ML estimates (not simulated directly):

When a-Ti19.2Ta13.3O59.4N8.1 is calculated with ML-HSE06 (remark: a learned potential made the glass), the estimated electronic gap counting tail states is 3.41 eV. When orthorhombic TaPtInO6 (Pna21) is calculated with ML-HSE06 (remark: without LO-TO splitting), the highest Γ-point phonon frequency is 850 cm-1. We ran ML-r2SCAN on tetragonal InCo2Y3 (P4/mmm) and found that its ħω_p is 3.55 eV. When tetragonal CdBaPH (P4/nmm) is calculated with ML-r²SCAN+rVV10, the estimated E_gap is 1.27 eV. When a-Si0.7B0.3O1.85 on a GaN substrate is calculated with ML-r²SCAN with hybrid band edges (remark: a learned potential made the glass; this method failed a lab check), the conduction-band offset (Si0.7B0.3O1.85 minus GaN) is 4.30 eV. When the Ga0.25In0.75As/Al0.4375Ga0.5625As0.25Sb0.75 heterojunction, (001) orientation, at the in-plane lattice constant of InP is calculated with ML-HSE06+SOC (remark: this method failed a lab check), the conduction-band offset (Al0.4375Ga0.5625As0.25Sb0.75 minus In0.75Ga0.25As) is 1.12 eV. We ran ML-r²SCAN with HSE06's shift on magnesium-iron-arsenic metallic glass (46 at.% Mg, 27 at.% Fe and 27 at.% As) (remark: a learned potential made the glass; this method failed a lab check) and found that its estimated Tauc-plot optical bandgap is 2.24 eV. We ran ML-r²SCAN+rVV10 on RuO2(100) grown on BeTe(110) (remark: this method failed a lab check) and found that its ideal work of separation is 1.63 J/m2. When orthorhombic IrMnTa3Sc3 (Cmcm) is calculated with ML-r2SCAN, the estimated E_gap is 0.00 eV. When carbon substituting for nitrogen (CN) in rock-salt AlN is calculated with ML-r²SCAN with HSE06 band edges (remark: further charges may be stable), the (0/-) acceptor level above the valence band is 0.92 eV. We ran ML-r²SCAN+rVV10 on amorphous Ti30P27Cr25Si18 oxide (remark: a learned potential made the glass) and found that its modulus of elasticity is 65 GPa. When CeZn2Ge2 (I4/mmm) is calculated with ML-r2SCAN, the ħω_p is 3.83 eV.